A S self-interstitial in ordered GaTe₀.₅S₂.₅ (space group P1) (under the most favorable growth conditions for the defect) was studied in ML-r2SCAN with HSE06 band edges (remark: further charges may be stable), where its defect formation energy at mid-gap equals 0.92 eV.

the orthorhombic ScSi (010)/TiO₂ (101) (I4₁/amd) interface was studied in ML-r2SCAN+rVV10 with HSE06 band edges (remark: this method failed a lab check), where its n-type SBH equals 0.16 eV.